The numbers that follow are not calculations or measurements: all are machine-learned estimates of what the specified method would give. Some random noise has been added.

The value we adopt for the ML-DFT-r2SCAN dopant segregation energy (best interface site relative to the semiconductor interior, negative if the interface is preferred) of an extra zinc atom between lattice sites at the buried interface of Sc₂Pt (relaxed from COD 2106085)-covered Si (110) (remark: an idealized interface) is about -2.0 eV.
What does ML-DFT-r2SCAN give for the segregation energy (energy change on moving the dopant from inside the semiconductor to its most stable interface site) of an extra cobalt atom between lattice sites at an interface site in the In₀.₈Nb₀.₂O₁.₇/Si (100) stack (remark: an idealized interface; a learned potential made the glass)? -0.64 eV.
Within ML-DFT-r2SCAN, the segregation energy (dopant energy at the best interface site minus that inside the semiconductor) for substitutional boron on the Ge site at the buried interface of WSi₂ (MoSi2 type)-covered Ge (110) (remark: an idealized interface) comes to -0.3 eV.
Within ML-DFT-r2SCAN, the interface segregation energy for the YB₁₂/SiGe (110) heterointerface hosting substitutional magnesium on the Si site (remark: an idealized interface) comes to -0.6 eV.
Method: ML-DFT-r2SCAN; property: segregation energy (best interface site versus semiconductor bulk, negative values favour pile-up); structure: a single nickel interstitial where NiGa meets Si (100) (remark: an idealized interface); value: -1.61 eV.
Going by ML-DFT-r2SCAN, the interface segregation energy for zirconium at an interstitial site at the boundary between Si (110) and a film of In (remark: an idealized interface) should be -2.1 eV.
At the ML-DFT-r2SCAN level, the interface segregation energy (referenced to the dopant inside the semiconductor, negative if the best interface site attracts it) for an interface between Sr (fcc) and Si (100) containing lithium at an interstitial site (remark: an idealized interface) is -0.44 eV.
The ML-DFT-r2SCAN functional places the segregation energy (energy change on moving the dopant from inside the semiconductor to its most stable interface site) for one tungsten atom in an interstitial position sitting between the Pt₃Sn (relaxed from COD 1523555) film and the Ge (100) surface (remark: an idealized interface) at -3.1 eV.
ML-DFT-r2SCAN predicts the energy of segregation (dopant at the optimal interface site minus dopant in the semiconductor) for the Cr_i defect at the plane of contact between La₅Si₃ and Ge (111) (remark: an idealized interface) to be -2.5 eV.
ML-DFT-r2SCAN predicts the segregation energy per dopant atom for the tellurium-on-Ge substitution sitting between the MgGa₂ (relaxed from COD 1523559) film and the Ge (100) surface (remark: an idealized interface) to be about -1.5 eV.
System: the Zn_Si substitutional defect at the junction of Yb (fcc) and Si (110) (remark: an idealized interface); functional: ML-DFT-r2SCAN; best-site segregation energy: -2.02 eV.
Next is a single carbon interstitial in the interfacial region of Mo₃Ga/Si (111) (remark: an idealized interface), where ML-DFT-r2SCAN puts the interface segregation energy (lowest-energy interface site minus semiconductor bulk site) at about -2.01 eV.
